ML estimates for materials that may not exist:

ML-HSE06+SOC predicts that the Ge₀.₉₀₆₂₅Sn₀.₀₉₃₇₅/In₀.₂₅Ga₀.₇₅As interface, strained to GaAs (001) (remark: this method failed a lab check) has an electron barrier from Ge₀.₉₀₆₂₅Sn₀.₀₉₃₇₅ into In₀.₂₅Ga₀.₇₅As of -0.14 eV.
ML-HSE06+SOC predicts that the Hg₀.₄₃₇₅Cd₀.₅₆₂₅S/AlAs₀.₈₁₂₅P₀.₁₈₇₅ interface, strained to GaAs (001) (remark: this method failed a lab check) has an electron barrier from Hg₀.₄₃₇₅Cd₀.₅₆₂₅S into AlAs₀.₈₁₂₅P₀.₁₈₇₅ of 1.17 eV.
ML-HSE06+SOC predicts that the In₀.₂₅Ga₀.₇₅N/Mg₀.₁₂₅Cd₀.₂₅Zn₀.₆₂₅O interface, strained to ZnO (0001) (remark: this method failed a lab check) has an electron barrier from In₀.₂₅Ga₀.₇₅N into Mg₀.₁₂₅Cd₀.₂₅Zn₀.₆₂₅O of -0.09 eV.
ML-HSE06+SOC gives the In₀.₁₂₅Ga₀.₈₇₅As/In₀.₃₁₂₅Al₀.₆₈₇₅P₀.₈₇₅Sb₀.₁₂₅ interface, strained to GaAs (110) (remark: this method failed a lab check) an electron barrier from In₀.₁₂₅Ga₀.₈₇₅As into In₀.₃₁₂₅Al₀.₆₈₇₅P₀.₈₇₅Sb₀.₁₂₅ of 0.14 eV.